At the ML-r²SCAN level, hexagonal In2GaCrO6 in P-6m2 shows a bulk modulus of 199 GPa.
According to ML-DD-RSH-CAM, a V_O center in tetragonal Rb4OI2 in I4/mmm (remark: further charges may be stable) has a transition level above valence band (+1/0) of 3.26 eV.
At the ML-r²SCAN level, monoclinic Ba6Ta8As16Ir10Pd3 in Cm shows a mean lattice thermal conductivity with one isotope of each element at 300 K by the Boltzmann equation in r2SCAN of 2.87 W/(m K).
At the ML-r2SCAN+rVV10 level, tetragonal Rb3Sr2Br7 in I4/mmm shows a mean electron mass of 0.40 m_e.
According to ML-HSE, interstitial P in Na3BP2 in P21/c (remark: further charges may be stable) has a transition level above valence band (+1/0) of 0.42 eV.
According to ML-r²SCAN, BiInAl2S6 in C2/c has an electronic permittivity of 6.83.
According to ML-r²SCAN, tetragonal Zn6InAs2 in P4/mmm has a plasma frequency of 5.84 eV.
At the ML-r²SCAN level, WCu3 in P1 shows a plasma frequency of 4.51 eV.
According to ML-HSE, FrLi3CaAcAs3 in P-1 has an estimated band gap of 1.47 eV.
At the ML-r²SCAN level, TiNb6Mn2 in C2/m shows a shear modulus of 49 GPa.
At the ML model of a calculation of effective masses (r2SCAN on HSE06's structure, without spin-orbit coupling) level, cubic Mg3Zn4Te4Se3 in P-43m shows a mean hole mass of 0.70 mₑ.
At the ML-r2SCAN+rVV10 with HSE06 band edges level, a S_i center in trigonal Cd2TeS in P3m1 (remark: further charges may be stable) shows a transition level above valence band (+1/0) of 0.09 eV.
At the ML-r2SCAN+U level, orthorhombic LaV3InCo4O14 in P212121 shows an energy of formation of -2.18 eV/atom.
According to ML-r2SCAN+rVV10, Pt3Sn(111) on WC-ended W2C(110) (ζ-Fe2N structure) (remark: this method failed a lab check) has a work of separation of 3.76 J/m².
At the ML-r2SCAN+rVV10 with HSE06 band edges level, rosiaite-type PbSb2O6 (10-11) grown on rhombohedral KDyS2 (0001) (remark: 4f levels left out) shows a valence offset (film less substrate) of -2.46 eV.
At the ML-HSE level, interstitial Se in AcSbOSe2 in P4/nmm (remark: further charges may be stable) shows a transition level above valence band (+1/0) of 0.26 eV.
At the ML-r2SCAN with HSE06 band edges level, a Sr_Ag center in orthorhombic TbErAg2Se4 in Cmm2 (under the most favorable growth conditions for the defect) (remark: further charges may be stable) shows a formation energy with Fermi level in mid gap of 1.92 eV.
According to an ML model of a dielectric-dependent hybrid + SOC, the interface of β-In0.5Al1.5O3 with β-Ga2O3 on β-Al0.75In0.25GaO3(−201) (remark: this method failed a lab check) has a hole barrier from the first layer into the second of -0.04 eV.
At the ML-r2SCAN+rVV10 level, LiCuZnGa2Te5 in P1 shows a bulk modulus of 44.9 GPa.
At the ML-r²SCAN level, rhombohedral Sc4CoNi2Zn in R-3m shows a plasma frequency of 3.78 eV.
According to ML-r²SCAN, a-NbSiAs (atomic ratio Nb:Si:As = 44:4:52) (remark: a learned potential made the glass) has a static dielectric constant of 18.3.
According to ML-r²SCAN, a (010)-oriented surface of orthorhombic Ac2CrSn2Bi2O9 in Cmmm has a surface energy of 0.59 J/m2.
According to ML-r2SCAN+rVV10, amorphous Al62B38 oxynitride with 26% N (remark: a learned potential made the glass) has a Young's modulus of 140 GPa.
According to ML-r2SCAN+rVV10, BL CuTe (remark: this method failed a lab check) has a work of separation of 0.344 J/m².
At the ML-r2SCAN with HSE06 band edges level, a Li_La center in hexagonal La3BeInS7 in P63 (remark: further charges may be stable) shows a transition level above valence band (0/-1) of 0.63 eV.
According to ML-HSE, YAgGeIrF9 in P-43m has an estimated band gap of 3.65 eV.
According to ML-HSE06 + SOC, the interface of InAs with Ga0.875Al0.125P on InP(001) (remark: this method failed a lab check) has an electron barrier from the first layer into the second of 0.52 eV.
At the ML-r2SCAN+rVV10 with HSE06 band edges level, As on Ge's site in GeS in Pnma (in the growth that favours it most) (remark: further charges may be stable) shows a formation energy with Fermi level in mid gap of 1.09 eV.
At the ML-r2SCAN+rVV10 level, monoclinic SmSF in Pm shows a shear modulus of 51 GPa.
At the ML-r²SCAN level, Nb3Ga on 6H-SiC(0001) shows an interface energy of 1.48 J/m².
At the ML-HSE level, triclinic YV3S6 in P-1 shows an estimated band gap of 1.21 eV.
At the ML-HSE level, cubic K7Hg4TlTe4 in P-43m shows an estimated band gap of 1.65 eV.